Values estimated by a neural network

Y4MnOSe6 (P63mc, No. 186), Y–Mn exchange defect, charge: 0 by ML-r²SCAN → energy to exchange two nearby atoms 1.35 eV
Ba2CaLa2Ta2O11 (Immm), Ta and Ca on each other's sites, charge: 0 by ML-r²SCAN → energy to exchange two nearby atoms 1.42 eV
Y2CoO2 (I4/mmm, No. 139), Co–Y exchange defect, charge: 0 by ML-r²SCAN → energy to exchange two nearby atoms 5.75 eV
BaTiGe (P-6m2, No. 187), Ti–Ge exchange defect, charge: 0 by ML-r²SCAN → energy to exchange two nearby atoms 2.11 eV
Sr7Hf7Ge8SeO36 (P21/c, No. 14), Hf–Ge exchange defect, charge: 0 by ML-r²SCAN → energy to exchange two nearby atoms 1.27 eV
Cu3Se (Fm-3m, No. 225), Cu–Se exchange defect, charge: 0 by ML-r²SCAN → energy to exchange two nearby atoms 1.41 eV
SrCa6Ir (C2/c, No. 15), Ca–Sr exchange defect, charge: 0 by ML-r²SCAN → energy to exchange two nearby atoms 0.07 eV
GaSb8Te10 (P63/mmc, No. 194), Sb–Te exchange defect, charge: 0 by ML-r2SCAN+rVV10 → energy to exchange two nearby atoms 0.18 eV
Mg4Ta2O9 (P-3c1, No. 165), Mg–Ta exchange defect, charge: 0 by ML-r²SCAN → energy to exchange two nearby atoms 2.10 eV
Al2SiS4F2 (Pnma, No. 62), Al–Si exchange defect, charge: 0 by ML-r²SCAN → energy to exchange two nearby atoms 1.15 eV
LaCu4P3 (P4/nmm, No. 129), Cu–La exchange defect, charge: 0 by ML-r²SCAN → energy to exchange two nearby atoms 4.54 eV
Ni2HfO4 (Pbam), Ni and Hf on each other's sites, charge: 0 by ML-r²SCAN → energy to exchange two nearby atoms 1.27 eV
Ga8As7Sb (F-43m, No. 216), As–Ga exchange defect, charge: 0 by ML-r²SCAN → energy to exchange two nearby atoms 2.91 eV
Cu4ZnO5 (R3m, No. 160), Cu–Zn exchange defect, charge: 0 by ML-r²SCAN → energy to exchange two nearby atoms 0.47 eV
Fe4Ge (I4/m, No. 87), Fe–Ge exchange defect, charge: 0 by ML-r²SCAN → energy to exchange two nearby atoms 0.14 eV
EuRhCd (Pnma, No. 62), Cd–Rh exchange defect, charge: 0 by ML-r²SCAN → energy to exchange two nearby atoms 1.03 eV
HfAl3Si (Cm, No. 8), Al–Si exchange defect, charge: 0 by ML-r²SCAN → energy to exchange two nearby atoms 0.25 eV
Ta2Ru3Ti (P4/mmm), Ta and Ti on each other's sites, charge: 0 by ML-r²SCAN → energy to exchange two nearby atoms -0.29 eV
RuW2Te4 (P1, No. 1), W–Te exchange defect, charge: 0 by ML-r2SCAN+rVV10 → energy to exchange two nearby atoms 5.32 eV
SbHgInS4 (Imma, No. 74), In–Sb exchange defect, charge: 0 by ML-r²SCAN → energy to exchange two nearby atoms -0.12 eV
La3Mn4Ge4 (Immm, No. 71), Mn–Ge exchange defect, charge: 0 by ML-r²SCAN → energy to exchange two nearby atoms 1.81 eV
Ce2NiSe4 (P21/m), Ce and Ni on each other's sites, charge: 0 by ML-r²SCAN → energy to exchange two nearby atoms 3.39 eV
Ta5Ni3 (I4/mcm, No. 140), Ni–Ta exchange defect, charge: 0 by ML-r²SCAN → energy to exchange two nearby atoms 1.72 eV
AlGaP2 (P-4m2), Ga and Al on each other's sites, charge: 0 by ML-r²SCAN → energy to exchange two nearby atoms -0.05 eV